Compound & Space group & Case & Theory & Formation energy [eV] \\
\hline
Sc$_4$Cu$_{17}$Pd & R$\bar{3}$m, rhombohedral & neutral Sc monovacancy (V$_\text{Sc}$), at the Sc-rich extreme & ML-r²SCAN & 2.68 \\